Machine-learning estimates, not calculations

ThNi₂(10-10)/HgIn(01-12) interface by surrogate r2SCAN+rVV10 -> work of separation 2.65 J/m²
Fm-3m ZrC(100) on P63/mmc Pt2Si3(0001) by surrogate r2SCAN+rVV10 -> work of separation 2.82 J/m²
Mo₂GaC(10-10)/Sn(101) interface by surrogate r2SCAN+rVV10 -> work of separation 1.57 J/m²
P6/mmm La10Si8O3(10-10) on Pnma LaRhO3(110) by surrogate r2SCAN+rVV10 (remark: this method failed a lab check: work of separation) -> work of separation 3.34 J/m²
ThTe(110)/PtCoO₂(0001) interface by surrogate r2SCAN+rVV10 -> work of separation 4.81 J/m²
LaRh₂(111)/TbMg(110) interface by surrogate r2SCAN+rVV10 -> work of separation 2.15 J/m²
HfGe₂(021)/BaPd(111) interface by surrogate r2SCAN+rVV10 -> work of separation 1.77 J/m²
Im-3m Ta(110) on I-42d CdSnP2(110) by surrogate r2SCAN+rVV10 (remark: this method failed a lab check: work of separation) -> work of separation 3.11 J/m²
Cmcm ZrSi(001) on I41/amd ZrSiO4(110) by surrogate r2SCAN+rVV10 (remark: this method failed a lab check: work of separation) -> work of separation 1.22 J/m²
NbO(100)/Pb(110) interface by surrogate r2SCAN+rVV10 -> work of separation 2.03 J/m²
TbHg(100)/Pt(100) interface by surrogate r2SCAN+rVV10 -> work of separation 5.04 J/m²
TaTe₄(100)/Rh(111) interface by surrogate r2SCAN+rVV10 -> work of separation 1.64 J/m²
Fe(110)/Sn(101) interface by surrogate r2SCAN+rVV10 -> work of separation 2.86 J/m²
tetragonal MoO₂(101)/CaMg₂Bi₂(0001) interface by surrogate r2SCAN+rVV10 (remark: this method failed a lab check: work of separation) -> work of separation 1.34 J/m²
TaTe₂(20-1)/TiRe(111) interface by surrogate r2SCAN+rVV10 -> work of separation 2.1 J/m²
I4/mcm Mo5Ge3(110) on R3m InSe(0001) by surrogate r2SCAN+rVV10 (remark: this method failed a lab check: work of separation) -> work of separation 1.25 J/m²
ThP(100)/HoHg(100) interface by surrogate r2SCAN+rVV10 -> work of separation 2.02 J/m²
ScB₂(10-11)/La₂BiO₂(103) interface by surrogate r2SCAN+rVV10 -> work of separation 1.82 J/m²
F-43m CdTe(100) on P42/mnm FeF2(001) by surrogate r2SCAN+rVV10 -> work of separation 0.73 J/m²
AgGaSe₂(101)/RbO(001) interface by surrogate r2SCAN+rVV10 -> work of separation 0.31 J/m²
VSi-ended V₃Si(001) (A15 type) covered by Cu(111) by surrogate r2SCAN+rVV10 (remark: this method has passed no lab check, and failed one on pairs that react) -> work of separation 3.62 J/m²
HfN(001) (rock salt type) covered by TiAl(101) by surrogate r2SCAN+rVV10 (remark: this method has passed no lab check, and failed one on pairs that react) -> work of separation 2.56 J/m²
C2/m TaTe2(20-1) on Pm-3n Mo3Si(100) by surrogate r2SCAN+rVV10 -> work of separation 1.68 J/m²
Fm-3m VN(100) on P6/mmm YCu5(10-10) by surrogate r2SCAN+rVV10 -> work of separation 2.03 J/m²